Predictions of a model fitted to DFT for materials that may not exist (not first-principles results):

HfGe2O6 in P4_2/mnm, no. 136 / ML-HSE06 hybrid DFT / estimated band gap with spin-orbit coupling 4.2 eV
C16H16Au2Cl4CuN10 in C2/m, no. 12 / ML-r2SCAN+rVV10 / estimated band gap with spin-orbit coupling 1.4 eV
Sr2BaRb2F8 in R-3m, no. 166 / ML-HSE06 hybrid DFT / estimated band gap with spin-orbit coupling 8.4 eV
K2Ni2PaS4 in C2/m / ML-HSE06 hybrid DFT / estimated band gap with spin-orbit coupling 0.7 eV
WIrCu7Cl3O8 in Cc, no. 9 / ML-r2SCAN meta-GGA / estimated band gap with spin-orbit coupling 0.1 eV
Ba2RhSb in Amm2 / ML-r2SCAN+rVV10 / estimated band gap with spin-orbit coupling 0.0 eV
GaPtBa2O6 in R3, no. 146 / ML-r2SCAN meta-GGA / estimated band gap with spin-orbit coupling 0.0 eV
PtSn3Sr2 in Imm2, no. 44 / ML-r2SCAN meta-GGA / estimated band gap with spin-orbit coupling 0.0 eV